Calculated results with some random noise added

[approximate HSE06] 4H-SiC, nearest-neighbour pair of F at a site normally held by C and interstitial F: transition level above valence band (+2/+1) = 2.41 eV